Properties predicted by machine learning for known or invented materials (not first-principles results):

With ML-HSE06 hybrid DFT, we obtain for monoclinic Ba3S10W3 (C2/c, monoclinic) a predicted energy band gap of 1.45 eV.
With ML-HSE06 hybrid DFT, we obtain for half-Heusler AsBeLi a predicted energy band gap of 1.65 eV.
With ML-HSE06 hybrid DFT, we obtain for orthorhombic CGe4N6Tb2 (Pnma, orthorhombic) (remark: 4f levels left out) a predicted energy band gap of 3.42 eV.
With ML-HSE06 hybrid DFT, we obtain for Sr3TeSe2 (Immm) a predicted energy band gap of 2.66 eV.